ML-r²SCAN+rVV10 gives Ge15 Te16 Ti1 [Im3̄m, No. 229] a states at Fermi level of 0.07 per eV per atom.
ML-r2SCAN gives Dy2BiSbPtO9 [C2] (at 300 K) a median speed (heat carriers) of 2.6 km/s.
ML-r²SCAN shifted to the HSE06 gap gives Ca1 O5 Sr1 U1 [C2/c, No. 15] an onset of direct absorption at 10 per μm of 5.1 eV.
ML-r²SCAN+rVV10 predicts that R-3 MgTiO3(0001) on P63/mmc BN(0001), fit 2 has an interface dipole of 0.5 eV.